Hf4Ti3InIrO18 in P42nm; ML-HSE06; estimated lowest direct bandgap including spin-orbit interaction: 2.12 eV